Surrogate-model predictions (not first-principles results)

| compound | symmetry | functional | remark | result |
|---|---|---|---|---|
| α-strontium monoaluminate | - | ML-DD-r2SCANH with spin-orbit coupling | - | estimated VBM–CBM gap 8.07 eV |
| In0.5Ga0.5As0.9375Sb0.0625/InAlAs (In content 18.75%) interface on AlAs0.8125P0.1875(001) | - | ML-HSE06 + SOC | this method failed a lab check | barrier height for holes going from In0.5Ga0.5As0.9375Sb0.0625 to In0.1875Al0.8125As 0.68 eV |
| amorphous B2O3-SiO2-Al2O3 (molar ratio 39.7:41.3:19) | - | ML-r2SCAN+rVV10 | a learned potential made the glass | Young's modulus 49.2 GPa |
| KBiAu2O6 | #4 | ML-DFT (r2SCAN) | - | high-frequency dielectric constant ε∞ 5.75 |
| BaRuSnP | #129 | ML-DFT (r2SCAN) | - | Drude plasma frequency 4.72 eV |
| crystalline Ir3Cu on an a-SiO2 substrate | - | ML-DFT (r2SCAN) | a learned potential made the glass; this method failed a lab check | EWF 5.02 eV |
| La2Zn2BN3 | #63 | ML-DFT (r2SCAN) | - | bulk modulus K 123 GPa |
| Ti2MoMg | Pmma | ML-DFT (r2SCAN) | - | estimated VBM–CBM gap 0.00 eV |